Neural-network predictions for possibly hypothetical materials (not calculations):

Na2Sc5S6 (R-3m), neutral Na vacancy, Na-rich; ML-r2SCAN+rVV10; formation energy 0.9 eV
Zr5W(1 1 0) surface (Cm); ML-r2SCAN; r2SCAN-calculated adsorption energy E_ads for CO -3.5 eV